Estimates for ideal, clean interfaces

At the ML-estimated r²SCAN+rVV10 level, a R-3m B13C2(01-15)/Fm-3m ScSb(100) stack shows a work of separation per unit area of 2.03 J/m².
According to ML-estimated r²SCAN+rVV10, a Pm-3m NbIr3(111)/Pm-3m Po(100) stack has a work of separation per unit area of 2.2 J/m².
At the ML-estimated r²SCAN+rVV10 level, a Pm-3m RuAl(100)/I4/m Nb4N5(001) stack shows a work of separation per unit area of 5.51 J/m².
According to ML-estimated r²SCAN+rVV10, P63/mmc Hf(0001) on Pm-3n Nb3Sn(100) has a work of separation per unit area of 3.9 J/m².
At the ML-estimated r²SCAN+rVV10 level, a Fd-3m NdPt2(110)/Fm-3m TiC(100) stack shows a work of separation per unit area of 2.56 J/m².
According to ML-estimated r²SCAN+rVV10, Ru(0001) on Ca-ended CaTiO3(010) (orthorhombic perovskite structure) (remark: this method failed a lab check: a work of adhesion's change between two substrates) has an interface separation energy of 1.11 J/m².
According to ML-estimated r²SCAN+rVV10, a Cmcm ZrSi2(021)/Pm-3m TiRe(100) stack has a work of separation per unit area of 5.12 J/m².
According to ML-estimated r²SCAN+rVV10, Pm-3m NiAl(110) on Fm-3m Au(100) has a work of separation per unit area of 2.88 J/m².
At the ML-estimated r²SCAN+rVV10 level, P42/mnm CrO2(101) on Pmmn Cu3Al(100) shows a work of separation per unit area of 2.51 J/m².
According to ML-estimated r²SCAN+rVV10, an I4/mmm Nd2O2Te(103)/P4/nmm LaOF(100) stack has a work of separation per unit area of 0.99 J/m².
According to ML-estimated r²SCAN+rVV10, a Fm-3m Li2S(111)/P-3m1 Ac2O3(01-11) stack has a work of separation per unit area of 0.95 J/m².
At the ML-estimated r²SCAN+rVV10 level, I4/mmm Pt2Si(101) on P212121 BaSiO3(001) (remark: this method failed a lab check: work of separation) shows a work of separation per unit area of 0.74 J/m².
At the ML-estimated r²SCAN+rVV10 level, a P4/mmm MnGa(001)/P4/mmm MnIr(101) stack shows a work of separation per unit area of 4.08 J/m².
According to ML-estimated r²SCAN+rVV10, an I4/mmm Hf3Te2(001)/P-3m1 Sb2Te(0001) stack has a work of separation per unit area of 0.33 J/m².
At the ML-estimated r²SCAN+rVV10 level, a R-3m Bi(01-12)/P6_3/mcm Nb5N6(10-10) stack shows a work of separation per unit area of 1.99 J/m².
According to ML-estimated r²SCAN+rVV10, Pm-3m NdZn(100) on P42/nmc HfO2(101) (remark: this method failed a lab check: work of separation) has a work of separation per unit area of 1.55 J/m².